Surrogate-model predictions

4H-SiC, 1NN complex of one Nb atom in place of a host Si atom with the N interstitial by surrogate HSE06 (remark: shallow levels aren't counted) -> depth of the +1/0 level below the CBM 2.1 eV
monoclinic HfO2 (space group P21/c), Cu interstitial next to P occupying one Hf site by ML-estimated HSE06 (remark: shallow levels aren't counted) -> transition level below conduction band (+2/0) 2.1 eV
wurtzite GaN, I on N's site next to Re on Ga's site by ML-HSE06 (remark: shallow levels aren't counted) -> CBM-referenced depth of ε(+4/+3) 2.48 eV
In0.5Ga0.5As, with In and Ga in alternate (001) planes (the real alloy is mostly random), Ni_In-Zn_Ga pair by surrogate HSE06 (remark: shallow levels aren't counted) -> depth of the 0/-1 level below the CBM 0.52 eV
β-Ga2O3, Cd on Ga's site next to Zn on Ga's site by ML-HSE06 (remark: shallow levels aren't counted) -> E_C − ε(+1/0) 3.53 eV
α-Al2O3, nearest-neighbour configuration of the Mo-on-Al substitution and substitutional Lu on the Al site by ML-HSE06 (remark: shallow levels aren't counted) -> distance of the -2/-3 level below the conduction band 0.16 eV
α-quartz SiO2, single Li interstitial and substitutional As on the Si site side by side by estimated HSE06 (remark: shallow levels aren't counted) -> ε(+1/0) measured down from the conduction band edge 4.93 eV
Si, S at a substitutional site neighboring interstitial vanadium by ML-HSE (remark: shallow levels aren't counted) -> (2+/1+) CTL below the CBM 1.1 eV